Output of a DFT surrogate (not calculations):

With ML-r2SCAN with HSE06 band edges, we obtain for a HfAl₃/GaSb(001) Schottky junction (remark: this method failed a lab check) an n-type barrier height of 0.32 eV.

With ML-r2SCAN+rVV10, we obtain for ZnSb₂ (space group P4₃2₁2) (remark: without LO-TO splitting) a top zone-centre optical mode of 220 1/cm.

With ML-r2SCAN meta-GGA, we obtain for the (10-12) surface of WNbC2 (space group R-3m) a r²SCAN adsorption energy of NH₃ of -0.97 eV.

Calculations on Ba3MgTiWO9 (space group P63mc) with ML-r2SCAN meta-GGA (remark: without LO-TO splitting) yield a top zone-centre optical mode of 838 1/cm.

Calculations on an amorphous Si₀.₅Ga₀.₅O₁.₂₇N₀.₃₂/single-layer MoSe₂ gate stack with ML-r2SCAN with hybrid band edges (remark: a learned potential made the glass; this method failed a lab check) yield an electron barrier height of 0.80 eV.

With ML-r2SCAN meta-GGA, we obtain for Zn₁₀Cu₂La (space group Fmmm) a K_0 of 96 GPa.

Calculations on a (100)-oriented surface of MgY₂Ge₃ (space group Pnma) with ML-r2SCAN meta-GGA yield a r²SCAN adsorption energy of Cl of -2.38 eV.

With ML-r2SCAN meta-GGA, we obtain for a neutral vacant sulfur site in Ag₃RaS₆ (space group Cmmm) (in the sulfur-rich limit) a ΔE_f of 0.30 eV.

Calculations on single-layer h-BN in contact with RuO₂(110) with ML-r2SCAN+rVV10 yield an unrelaxed work of adhesion of 0.42 J/m².

Calculations on Pm-3m TiIr₃(110) deposited on P-3m1 MgCl₂(0001) with ML-r2SCAN+rVV10 with HSE06 band edges (remark: this method failed a lab check) yield an n-type barrier height of 1.68 eV.

Calculations on C3H11N11O3 (space group P-1) with ML-r2SCAN+rVV10 yield a K_0 of 19.2 GPa.

With ML-r2SCAN meta-GGA, we obtain for GaIn₃Si₃Te₉O₃ (space group C2/m) (temperature: 300) a r2SCAN-BTE orientationally averaged lattice thermal conductivity at room temperature in the isotopically pure limit of 1.39 W/m·K.

With ML-r2SCAN meta-GGA, we obtain for the (021) surface of Sr3Ga2O6 (space group Cmce) a VBM depth below vacuum of 4.68 eV.

Calculations on Cu3Bi2O6 (space group P1) with ML-r2SCAN meta-GGA yield a predicted VBM–CBM gap of 0.76 eV.

With ML-r2SCAN+rVV10, we obtain for C₁₉H₃₀I₂N₅Rh (space group P1) a predicted VBM–CBM gap of 2.55 eV.

Calculations on a neutral vacant selenium site in Sc₄GeSe₃ (space group Pnnm) (in the selenium-rich limit) with ML-r2SCAN meta-GGA yield a ΔE_f of 4.42 eV.

Calculations on I4₁md TaAs(001) covered by I4/mmm Ba₂ZrO₄(001) with ML-r2SCAN+rVV10 (remark: this method failed a lab check) yield a separation work of 1.80 J/m².

With ML-HSE06 hybrid DFT, we obtain for AlLi₃F₆ (space group P2₁/c) an ε_∞ of 1.93.

With ML-r2SCAN+rVV10, we obtain for a (010)-oriented surface of AgBr₂Cl (space group Cm) a VBM depth below vacuum of 6.58 eV.

With ML-r2SCAN meta-GGA, we obtain for SrRu2B2 (space group I4/mmm) a G-modulus of 48.3 GPa.

Calculations on a Gd₃Si₅/AlSb(110) Schottky junction with ML-r2SCAN meta-GGA yield an areal energy density of the interface of 0.24 J/m².

Calculations on monolayer PbI2 on NbSe2 with ML-r2SCAN+rVV10 yield an unrelaxed work of adhesion of 0.20 J/m².

With ML-r2SCAN meta-GGA, we obtain for As5Se5S2 (space group P1) a formation energy of -0.09 eV/atom.

With ML-r2SCAN with HSE06's shift, we obtain for melt-quenched amorphous Fe₀.₁₉Sb₀.₅₇S₀.₂₄ (remark: a learned potential made the glass; this method failed a lab check) a predicted Tauc band gap of 0.74 eV.